amorphous Si58Ti26B16 oxide | ML-r²SCAN with HSE06's shift (remark: a learned potential made the glass; this method failed a lab check) | estimated Tauc gap 4.85 eV
melt-quenched amorphous AlZrON (34.6 at.% Al, 8.7 at.% Zr, 31.8 at.% O and 25 at.% N) | ML-r²SCAN with HSE06's shift (remark: a learned potential made the glass; this method failed a lab check) | estimated Tauc gap 3.88 eV
melt-quenched amorphous aluminum zirconium oxide (Zr/(Al+Zr) = 0.29) | ML-r²SCAN with HSE06's shift (remark: a learned potential made the glass; this method failed a lab check) | estimated Tauc gap 5.51 eV
amorphous Ge59Sb13Se28 | ML-r²SCAN with HSE06's shift (remark: a learned potential made the glass; this method failed a lab check) | estimated Tauc gap 0.42 eV
melt-quenched amorphous hafnium zirconium tantalum oxide (Zr/(Hf+Zr+Ta) = 0.22, Ta/(Hf+Zr+Ta) = 0.08) | ML-r²SCAN with HSE06's shift (remark: a learned potential made the glass; this method failed a lab check) | estimated Tauc gap 5.10 eV
amorphous As18Ta82 | ML-r²SCAN with HSE06's shift (remark: a learned potential made the glass; this method failed a lab check) | estimated Tauc gap 2.85 eV
melt-quenched amorphous SiMgON (27.2 at.% Si, 11.1 at.% Mg, 54.3 at.% O and 7.4 at.% N) | ML-r²SCAN with HSE06's shift (remark: a learned potential made the glass; this method failed a lab check) | estimated Tauc gap 5.88 eV
melt-quenched amorphous silicon yttrium aluminum zirconium oxide (Y/(Si+Y+Al+Zr) = 0.25, Al/(Si+Y+Al+Zr) = 0.1, Zr/(Si+Y+Al+Zr) = 0.05) | ML-r²SCAN with HSE06's shift (remark: a learned potential made the glass; this method failed a lab check) | estimated Tauc gap 6.11 eV